Learned estimates of DFT results (not first-principles results).

Calculations on MnRhPdW in No. 216 with ML-r²SCAN yield a K_0 of 218 GPa. Calculations on LiMoP2O7 in No. 4 with ML-r²SCAN yield a K_0 of 64 GPa.